Ta<sub>3</sub>Ti<sub>11</sub>Al<sub>2</sub>N<sub>13</sub> (Immm, #71)
functional: ML-r2SCAN+rVV10
crystallographic density D<sub>x</sub>: 7.28 g/cm³

NaLiCa<sub>2</sub>In<sub>16</sub>W<sub>4</sub> (P2<sub>1</sub>, #4)
functional: ML-r2SCAN meta-GGA
crystallographic density D<sub>x</sub>: 7.74 g/cm³